Estimated by a model fitted to DFT

Compound; Symmetry; System; Method; Remark; Result
α-Al2O3; -; N on O's site next to Sr on Al's site; estimated HSE06; shallow levels aren't counted; transition level below conduction band (+4/+3) 7.53 eV
Y2O3; Ia-3; P on O moving with a neighbouring V_O, q = -1, bixbyite; estimated HSE06; -; migration energy 3.05 eV